# A fitted model's guesses for possibly hypothetical materials

Cs2KNaZr3Se14 (F-43m)
functional: ML-r2SCAN+rVV10
hole mass: 1.56 m_e

La2PbTaO7F (P-1)
functional: ML-DFT-HSE06
static dielectric constant: 22.0